Surrogate-model predictions

Task: estimate the surrogate r2SCAN+rVV10 result for Pm-3m HfIr3(100) on Pm-3m VTc(100).
Answer: work of separation W_sep 6.46 J/m2

Task: estimate the surrogate r2SCAN+rVV10 result for Cu3AsS4 (010) (Pmn21) with a ditungsten carbide (101) (Pbcn) overlayer (remark: this method failed a lab check: work of separation).
Answer: work of separation W_sep 3.35 J/m2

Task: estimate the surrogate r2SCAN+rVV10 result for cesium bromide (110) (Pm-3m) with a niobium nitride (10-12) (P-6m2) overlayer (remark: this method failed a lab check: work of separation).
Answer: work of separation W_sep 1.01 J/m2

Q: What does surrogate r2SCAN+rVV10 give for MgPd (110) (Pm-3m) with an yttrium disilicide (11-20) (P6/mmm) overlayer?
A: The work of separation W_sep is 1.89 J/m2.

Q: What does surrogate r2SCAN+rVV10 give for zinc oxide (11-20) (P63mc) with a NbIr3 (110) (Pm-3m) overlayer (remark: this method failed a lab check: work of separation)?
A: The work of separation W_sep is 2.97 J/m2.

Q: What does surrogate r2SCAN+rVV10 give for niobium-tin (100) (Pm-3n) with a HoMg (100) (Pm-3m) overlayer?
A: The work of separation W_sep is 3.04 J/m2.

Q: What does surrogate r2SCAN+rVV10 give for ruthenium (0001) (P63/mmc) with a nickel carbide (10-14) (R-3c) overlayer?
A: The work of separation W_sep is 4.36 J/m2.

Q: What does surrogate r2SCAN+rVV10 give for silver (111) (Fm-3m) with a Hf3AlN (010) (Cmcm) overlayer?
A: The work of separation W_sep is 3.06 J/m2.

Q: What does surrogate r2SCAN+rVV10 give for Cmce Ga(001) on C2/m As2Te3(001) (remark: this method failed a lab check: work of separation)?
A: The work of separation W_sep is 0.52 J/m2.

Q: What does surrogate r2SCAN+rVV10 give for hafnium (10-11) (P63/mmc) with a thulium (0001) (P63/mmc) overlayer?
A: The work of separation W_sep is 3.1 J/m2.

Task: estimate the surrogate r2SCAN+rVV10 result for Pm-3m TmMg(100) on Fm-3m AgBr(100) (remark: this method failed a lab check: work of separation).
Answer: work of separation W_sep 2.25 J/m2

Q: What does surrogate r2SCAN+rVV10 give for the osmium (0001)/TiAl-ended Ti3AlC (001) (antiperovskite structure) interface (remark: this method has passed no lab check, and failed one on pairs that react)?
A: The work of separation W_sep is 4.48 J/m2.

Q: What does surrogate r2SCAN+rVV10 give for magnesium aluminate (111) (Fd-3m) with a germanium dioxide (10-10) (P3121) overlayer?
A: The work of separation W_sep is 2.68 J/m2.

Q: What does surrogate r2SCAN+rVV10 give for gallium oxide (0001) (R-3c) with a Mg4Nb2O9 (0001) (P-3c1) overlayer?
A: The work of separation W_sep is 2.56 J/m2.

Task: estimate the surrogate r2SCAN+rVV10 result for scandium nitride (100) (Fm-3m) with an indium monotelluride (111) (Fm-3m) overlayer (remark: this method failed a lab check: work of separation).
Answer: work of separation W_sep 0.56 J/m2

Task: estimate the surrogate r2SCAN+rVV10 result for P-3m1 Zr5Te6(10-10) on P213 PdGa(111).
Answer: work of separation W_sep 1.97 J/m2